compound, symmetry, theory, estimated least direct gap [eV]
monoclinic Cs3KTe2Sb2, Pm, ML-HSE06, 1.7